Values estimated by a neural network for possibly hypothetical materials (not calculations)

| compound | space group | case | method | remark | result |
|---|---|---|---|---|---|
| KSi | P42/nmc | - | ML-HSE06 | - | predicted band-gap energy 1.9 eV |
| P21/c La2Si2O7(011) on P63/mmc AuSn(10-10) | - | - | ML-r2SCAN+rVV10 | this method failed a lab check | W_sep 0.8 J m-2 |
| amorphous SiO2/HfO2 with a mixed-oxide dipole layer (50% Nb, 50% Tl) | - | - | ML-r²SCAN | a learned potential made the glass; this method failed a lab check; the HfO2 is largely crystalline | gate threshold voltage shift -0.64 V |
| potassium lithium beryllium arsenide KLiBe2As2 | P222_1 | (1 0 0) surface plane | ML-r2SCAN+rVV10 | - | surface energy γ 0.7 J m-2 |
| ordered GeTe0.8Se0.2 (0 1 0) | Imm2 | - | ML-r²SCAN | - | C adsorption energy (r2SCAN) 4.8 eV |
| RbHS2O7 | P21/c | (11-1) surface | ML-r²SCAN | - | ionization potential 7.9 eV |
| LaCeSb2O8 | I-4m2 | - | ML-r2SCAN+U | - | E_form -2.6 eV atom⁻¹ |
| gadolinium gold fluoride GdAuF4 | Pmc2_1 | - | ML-r²SCAN | - | predicted band-gap energy 1.6 eV |
| LuOAt | P4/nmm | (112) surface | ML-r2SCAN+U+rVV10 | - | surface energy γ 0.6 J m-2 |
| MgBaH3Br (0 1 0) | Pnma | - | ML-r²SCAN | - | surface energy γ 0.3 J m-2 |
| lanthanum praseodymium iron oxide La3PrFe4O12 | Pm | - | ML-r2SCAN+U | - | shear modulus 82 GPa |
| intermetallic NiIn2 | Fm-3m | In–Ni antisite pair, charge: 0 | ML-r²SCAN | - | ΔE for site exchange of a nearby atom pair 2.3 eV |
| In2AsP(110)/Ni3Si interface | - | - | ML-r2SCAN with HSE06 band edges | this method failed a lab check | Schottky barrier height for electrons -0.1 eV |
| intermetallic Sc3Au2Zn2 (1 0 7) | I4mm | - | ML-r²SCAN | - | surface energy γ 1.3 J m-2 |
| W3Pt3In21Sr5O27 | I4mm | - | ML-r²SCAN | - | ωp 1.1 eV |
| cesium magnesium cadmium bromide Cs2MgCdBr6 | Pmn2_1 | (0 1 0) surface plane, from the bulk band edges | ML-HSE06 | - | ionization potential 7.2 eV |
| Zn2SiO4 | Imma | Si_Zn | ML-r2SCAN with HSE06 band edges | further charges may be stable | (0/−1) thermodynamic transition level above the valence band edge 4.4 eV |
| ordered ZnTe0.5Se0.5 | P3m1 | - | ML-r2SCAN+rVV10 | - | me* 0.14 m₀ |
| lanthanum lutetium selenide La5Lu5Se2 | C2/m | - | ML-r2SCAN+rVV10 | - | predicted band-gap energy 0.0 eV |
| In0.5Ga0.5As0.9375P0.0625/In0.8125Al0.0625Ga0.125As heterojunction, strained to InP (001) | - | - | ML-HSE06 with spin–orbit coupling | this method failed a lab check | conduction-band offset (In0.8125Al0.0625Ga0.125As minus In0.5Ga0.5As0.9375P0.0625) -0.1 eV |
| ordered Mg0.6Hg0.4Se | P2_13 | - | ML-r2SCAN+rVV10 | - | effective mass (holes) 1.4 m₀ |
| YZn12 on ZnS(110) | - | - | ML-r²SCAN | - | interface energy E_int 0.6 J m-2 |
| bilayer LuHCl | - | - | ML-r2SCAN+rVV10 | this method failed a lab check | work of separation W_sep 0.24 J m-2 |
| CrZnMg2GeO3 | P-62m | - | ML-r²SCAN | - | intraband plasma energy at the r2SCAN level 3.4 eV |